Estimates for ideal, clean interfaces

| formula | theory | remark | result |
|---|---|---|---|
| CoSi (111)/LaZn5 (10-10) | ML-predicted r²SCAN+rVV10 | - | work of separation (WoS) 3.09 J m-2 |
| Rh (111)/hexagonal GaN (10-10) | ML-predicted r²SCAN+rVV10 | this method failed a lab check: work of separation | work of separation (WoS) 2.6 J m-2 |
| Ni3Sn4 (100)/Nb5N6 (10-10) | ML-predicted r²SCAN+rVV10 | - | work of separation (WoS) 2.87 J m-2 |
| I4/mmm HfH2(101) on P4/nmm SrTiN2(001) | ML-predicted r²SCAN+rVV10 | this method failed a lab check: work of separation | work of separation (WoS) 0.88 J m-2 |
| Fm-3m LaS(100) on Fm-3m MgO(100) | ML-predicted r²SCAN+rVV10 | this method failed a lab check: work of separation | work of separation (WoS) 0.48 J m-2 |
| Zr(0001) on In2O3(01−12) (corundum structure) | ML-predicted r²SCAN+rVV10 | this method failed a lab check: a work of adhesion's change between two substrates | interfacial cleavage energy 4.64 J m-2 |
| ZrNi3 (0001)/AuSn (0001) | ML-predicted r²SCAN+rVV10 | - | work of separation (WoS) 2.85 J m-2 |
| LaMg (110)/TaSi2 (10-10) | ML-predicted r²SCAN+rVV10 | - | work of separation (WoS) 2.97 J m-2 |
| Cmcm CaAg(111) on I4/mcm Cr5B3(112) | ML-predicted r²SCAN+rVV10 | - | work of separation (WoS) 2.55 J m-2 |
| I-42d CuInSe2(110) on F-43m LiAlGe(110) | ML-predicted r²SCAN+rVV10 | - | work of separation (WoS) 1.49 J m-2 |
| ZrIr3 (100)/Ho (10-10) | ML-predicted r²SCAN+rVV10 | - | work of separation (WoS) 4.94 J m-2 |
| Sn (100)/SrAgP (10-10) | ML-predicted r²SCAN+rVV10 | this method failed a lab check: work of separation | work of separation (WoS) 0.9 J m-2 |